Task: estimate the ML-r²SCAN+rVV10 result for the (100) face of orthorhombic Ba3GaAs3 (Cmce).
Answer: surface energy 0.51 J/m²

Q: What does ML-DFT-r2SCAN give for the (100) face of monoclinic VAu8Al2 (Cm)?
A: The work function is 4.76 eV.